Approximate values from a learned model for materials that may not exist:

ML-DFT (r2SCAN) run on Y3CIn(110) slab in Cmmm, no. 65 finished: work function φ = 2.7 eV
ML-DFT (r2SCAN) run on Cs-Ti-In-Bi compound CsTi3InBi4 in P6/mmm, no. 191, (21-31) face finished: work function φ = 3.7 eV
ML-DFT (r2SCAN) run on V-Cu-Mn-Pd compound V2Cu3Mn4Pd9 in P4/mmm, no. 123, (109) face finished: work function φ = 4.6 eV
ML-DFT (r2SCAN) run on dysprosium copper germanide DyCu2Ge2 in P-3m1, no. 164, (10-10) face finished: work function φ = 3.2 eV
ML-DFT (r2SCAN) run on Hf-Cr-Fe compound Hf9Cr4Fe in P63/mmc, no. 194, (0001) face finished: work function φ = 3.4 eV
ML-DFT (r2SCAN) run on niobium gallium silicide Nb4GaSi in P4/mcc, no. 124, (201) face finished: work function φ = 4.2 eV
ML-DFT (r2SCAN) run on ScTi3 in P63/mmc, (21-30) surface finished: work function φ = 3.3 eV
ML-DFT (r2SCAN) run on Mn-Pt compound Mn3Pt in P-4m2, no. 115, (001) face finished: work function φ = 4.1 eV
ML-DFT (r2SCAN) run on Co-Pd-Pt compound CoPd2Pt9 in P4/mmm, no. 123, (001) face finished: work function φ = 5.1 eV
ML-DFT (r2SCAN) run on CePtGa2 in Cmcm, (010) surface finished: work function φ = 2.8 eV
ML-DFT (r2SCAN) run on ZrPdAu2 in Pmmn, (010) surface finished: work function φ = 4.6 eV
ML-DFT (r2SCAN) run on Sc-Zn compound ScZn5 in P6/mmm, no. 191, (20-21) face finished: work function φ = 4.2 eV
ML-DFT (r2SCAN) run on Al-Ag-Ga compound Al7Ag2Ga2 in C2/m, no. 12, (11-1) face finished: work function φ = 4.2 eV
ML-DFT (r2SCAN) run on scandium tantalum carbide ScTaC in Imma, no. 74, (121) face finished: work function φ = 3.5 eV
ML-DFT (r2SCAN) run on niobium iron silicide Nb2FeSi2 in C2/m, no. 12, (20-1) face finished: work function φ = 4.1 eV
ML-DFT (r2SCAN) run on Hf-Sn compound Hf5Sn4 in P63/mcm, no. 193, (10-10) face finished: work function φ = 4.4 eV
ML-DFT (r2SCAN) run on La-Au-Al compound La2Au2Al in C2/m, no. 12, (001) face finished: work function φ = 2.9 eV
ML-DFT (r2SCAN) run on Rh-Pt-In compound RhPt6In in C2/m, no. 12, (021) face finished: work function φ = 5.1 eV
ML-DFT (r2SCAN) run on Nb-Mn compound NbMn4 in C2/m, no. 12, (10-1) face finished: work function φ = 3.9 eV
ML-DFT (r2SCAN) run on Ho-Ni-Bi compound HoNiBi in P-43m, no. 215, (110) face finished: work function φ = 3.6 eV
ML-DFT (r2SCAN) run on Ir-Sn compound Ir7Sn in Fm-3m, no. 225, (111) face finished: work function φ = 5.2 eV
ML-DFT (r2SCAN) run on lanthanum germanide La5Ge4 in Pnma, no. 62, (100) face finished: work function φ = 2.5 eV
ML-DFT (r2SCAN) run on NiP3Pd9Rh3C4(10-10) slab in P3m1, no. 156 finished: work function φ = 4.8 eV
ML-r2SCAN+rVV10 run on copper molybdenum chloride Cu2MoCl6 in C2/m, no. 12, (11-1) face finished: work function φ = 6.1 eV
ML-DFT (r2SCAN) run on Ti-Cu-Ga compound Ti2Cu5Ga3 in R-3m, no. 166, (0001) face finished: work function φ = 4.5 eV
ML-DFT (r2SCAN) run on Hf2SeN(10-12) slab in P63/mmc, no. 194 finished: work function φ = 3.4 eV
ML-DFT (r2SCAN) run on Mn4Pt3Au in Pmmm, (001) surface finished: work function φ = 4.4 eV
ML-DFT (r2SCAN) run on lanthanum yttrium lutetium germanide LaYLu5Ge5 in I4/mcm, no. 140, (101) face finished: work function φ = 3.4 eV
ML-DFT (r2SCAN) run on manganese iron telluride MnFeTe12 in Amm2, no. 38, (110) face finished: work function φ = 4.8 eV
ML-DFT (r2SCAN) run on HoMnCrSi2 in P4/nmm, (111) surface finished: work function φ = 4.0 eV
ML-DFT (r2SCAN) run on Ni-Ir-Ga compound NiIr2Ga3 in P4/mmm, no. 123, (101) face finished: work function φ = 4.7 eV
ML-DFT-PBEsol run on Mg-Zr-In compound MgZr6In in Pm-3, no. 200, (110) face finished: work function φ = 3.7 eV